Q: What does ML-r2SCAN with HSE06 band edges give for substitutional Gd on the Ca site (Gd$_{\mathrm{Ca}}$) in Al$_{2}$CaO$_{4}$ (No. 11) (remark: further charges may be stable; 4f levels left out)?
A: The E(0/−) - E$_{VBM}$ is 6.40 eV.

Q: What does ML-HSE06 give for amorphous As–Te–S (8 at.% As, 74 at.% Te and 18 at.% S) (remark: a learned potential made the glass)?
A: The estimated electronic gap not counting tail states is 1.25 eV.

Q: What does ML-r2SCAN+rVV10 give for the (001) face of ordered MgTe$_{0.2}$Se$_{0.4}$S$_{0.4}$ (No. 119)?
A: The specific surface energy is 0.79 J m⁻².

Q: What does ML-r2SCAN+rVV10 with HSE06 band edges give for Im-3m Li(100) on Fddd RuGa2(001) (remark: this method failed a lab check)?
A: The electron barrier height is 0.85 eV.

Task: estimate the ML-r2SCAN+rVV10 result for the (001) face of Ga$_{16}$Ni$_{7}$S$_{32}$Se (No. 12).
Answer: ionization potential 4.43 eV

Task: estimate the ML-r2SCAN result for CuKO$_{8}$Se$_{2}$ (No. 2).
Answer: formation energy -0.85 eV per atom

Q: What does ML-r2SCAN give for amorphous Hf59Y24Al17 oxide (remark: a learned potential made the glass)?
A: The static k value is 17.6.

Task: estimate the ML-DD-r2SCANH with spin-orbit coupling result for AsO$_{3}$Tl (No. 148).
Answer: estimated E$_{g}$ 4.11 eV